Estimates from a network trained on simulations:

ML-r2SCAN predicts that amorphous As39Bi10Se51 (remark: a learned potential made the glass) has a static dielectric constant of 15.0. ML-r2SCAN predicts that amorphous Hf0.75Si0.25O1.742N0.172 (remark: a learned potential made the glass) has a static dielectric constant of 15.1. ML-r2SCAN gives amorphous Al0.58La0.42O0.249N0.834 (remark: a learned potential made the glass) a static dielectric constant of 19.5. ML-r2SCAN predicts that amorphous Zr30Sc70 (remark: a learned potential made the glass) has a static dielectric constant of 16.3. ML-r2SCAN gives amorphous Hf36S30Se34 (remark: a learned potential made the glass) a static dielectric constant of 18.2. ML-r2SCAN predicts that amorphous 87Ga2O3-13Al2O3 (mol%) (remark: a learned potential made the glass) has a static dielectric constant of 10.9. ML-r2SCAN predicts that amorphous Ni64Ta14Ti12Sn10 oxide (remark: a learned potential made the glass) has a static dielectric constant of 15.9. ML-r2SCAN gives amorphous 52.7La2O3-39.7WO3-7.6ZrO2 (mol%) (remark: a learned potential made the glass) a static dielectric constant of 21.1. ML-r2SCAN predicts that amorphous W0.52B0.39Hf0.09O1.523N0.535 (remark: a learned potential made the glass) has a static dielectric constant of 10.8. ML-r2SCAN gives amorphous Hf65Ba35 oxide (remark: a learned potential made the glass) a static dielectric constant of 16.1. ML-r2SCAN gives amorphous Ta79Si15Zr6 oxide (remark: a learned potential made the glass) a static dielectric constant of 15.5. ML-r2SCAN predicts that amorphous Sr61Ti33Bi6 oxide (remark: a learned potential made the glass) has a static dielectric constant of 14.9. ML-r2SCAN gives amorphous Ge28Te31S34Se7 (remark: a learned potential made the glass) a static dielectric constant of 11.8. ML-r2SCAN predicts that amorphous 83.7SiO2-14Al2O3-2.3B2O3 (mol%) (remark: a learned potential made the glass) has a static dielectric constant of 4.38. ML-r2SCAN gives amorphous Si0.58Al0.42O0.583N0.805 (remark: a learned potential made the glass) a static dielectric constant of 8.3. ML-r2SCAN predicts that amorphous Hf36Al27Lu22La15 oxide (remark: a learned potential made the glass) has a static dielectric constant of 16.3. ML-r2SCAN predicts that amorphous 85.1ZrO2-14.9Nb2O5 (mol%) (remark: a learned potential made the glass) has a static dielectric constant of 24.1. ML-r2SCAN gives amorphous 77HfO2-15ZrO2-8SiO2 (mol%) (remark: a learned potential made the glass) a static dielectric constant of 18.4. ML-r2SCAN predicts that amorphous 72.6SnO2-16.6Sc2O3-10.8In2O3 (mol%) (remark: a learned potential made the glass) has a static dielectric constant of 15.8. ML-r2SCAN gives amorphous Zn61S25Sn10Ga4 oxide (remark: a learned potential made the glass) a static dielectric constant of 10.6. ML-r2SCAN gives amorphous 37.9Ta2O5-38.6SrO-20.7HfO2-2.8SiO2 (mol%) (remark: a learned potential made the glass) a static dielectric constant of 15.8. ML-r2SCAN predicts that amorphous 69.8HfO2-16.3Al2O3-14ZrO2 (mol%) (remark: a learned potential made the glass) has a static dielectric constant of 17.1. ML-r2SCAN predicts that amorphous Zr25Se39Te36 (remark: a learned potential made the glass) has a static dielectric constant of 22.5. ML-r2SCAN predicts that amorphous Si65Hf26Sr9 oxynitride with 41% N (remark: a learned potential made the glass) has a static dielectric constant of 10.2.